Estimates, from a fitted model

Columns: ML-estimated C44 [GPa]; ML-estimated shear modulus [GPa]; ML-estimated formation enthalpy [eV atom⁻¹]
Ag0.98Ge0.02 [Fm-3m] = 44.7, 29.5, 0.00
Mg0.95Be0.05Se = 38.4, 35.8, -1.49
NiH2 = 78, 60, 0.01
FeNbAl = 106, 86, -0.33
BSn2 = 32.3, 37.6, 0.01
CsRb2FeI6 = 4.66, 5.1, -1.22
Pd0.8Pb0.2 = 50, 40.2, -0.25
AgGa0.75Al0.25S2 = 22.8, 21.2, -0.70